Estimated by a model fitted to DFT

## Fd-3m HfMo<sub>2</sub>(111) deposited on P-3m1 SrZn<sub>2</sub>P<sub>2</sub>(0001)
ML-estimated r²SCAN+rVV10 results
remark: this method failed a lab check: work of separation
work per unit area to separate the interface into two free surfaces: 3 J/m^2

## Fm-3m KI(100) deposited on P-4m2 Ga<sub>2</sub>AsP(001) [zincblende (100)]
ML-estimated r²SCAN+rVV10 results
work per unit area to separate the interface into two free surfaces: 0.3 J/m^2

## Cmcm Y<sub>3</sub>Ge<sub>4</sub>(001) deposited on Pbam Ru<sub>5</sub>Si<sub>3</sub>(110)
ML-estimated r²SCAN+rVV10 results
work per unit area to separate the interface into two free surfaces: 3.6 J/m^2

## Ni(111)/Mo<sub>2</sub>C(110) stack
ML-estimated r²SCAN+rVV10 results
remark: this method has passed no lab check, and failed one on pairs that react
reversible work per unit area to separate the interface into two free surfaces: 3.9 J/m^2

## F-43m HoAuSn(110) on Pnma SrHfO3(001)
ML-estimated r²SCAN+rVV10 results
work per unit area to separate the interface into two free surfaces: 1.7 J/m^2

## Pm-3m MgAg(111) deposited on Pm-3m BaSnO<sub>3</sub>(110)
ML-estimated r²SCAN+rVV10 results
remark: this method failed a lab check: work of separation
work per unit area to separate the interface into two free surfaces: 2 J/m^2

## I4/mmm TiAl<sub>3</sub>(101) deposited on Ibam V<sub>6</sub>Si<sub>5</sub>(010)
ML-estimated r²SCAN+rVV10 results
work per unit area to separate the interface into two free surfaces: 3.6 J/m^2

## Fm-3m HfB12(100) on I4/mmm TiGa3(001)
ML-estimated r²SCAN+rVV10 results
work per unit area to separate the interface into two free surfaces: 3.8 J/m^2

## Im-3m W(100) deposited on Im-3m Na(100)
ML-estimated r²SCAN+rVV10 results
work per unit area to separate the interface into two free surfaces: 1.3 J/m^2

## I4/mcm Ir3Si(110) on I41/a SrZnF4(001)
ML-estimated r²SCAN+rVV10 results
remark: this method failed a lab check: work of separation
work per unit area to separate the interface into two free surfaces: 0.9 J/m^2

## Fm-3m Co(111) deposited on Fm-3m TiN(100)
ML-estimated r²SCAN+rVV10 results
work per unit area to separate the interface into two free surfaces: 2.5 J/m^2

## F-43m BAs(111)B deposited on Fm-3m Na<sub>2</sub>O(111)
ML-estimated r²SCAN+rVV10 results
work per unit area to separate the interface into two free surfaces: 1.6 J/m^2